Values estimated by a neural network (not first-principles results)

[ML-r2SCAN] tetragonal Ir4 Sn6 Y1 in I-42m, No. 121: minimum plasma energy ħω_p = 1.9 eV
[ML-r2SCAN] Zr4SnC2B in P-6m2: reflectivity at 633 nm = 49 %
[ML-r2SCAN] monoclinic Ir2 Ni8 Rh1 in C2/m, No. 12: RMS Fermi velocity = 2.7 ×10⁵ m/s
[ML-r2SCAN] cubic Al3 C3 Hf5 Si1 V6 in F-43m, No. 216: reflectivity at 650 nm = 54 %